Compound & Symmetry & Theory & Formation energy per atom [eV per atom] \\
\hline
Mg$_{2}$N$_{4}$Sc$_{3}$ & C2/m, no. 12 & ML-r2SCAN & -1.60 \\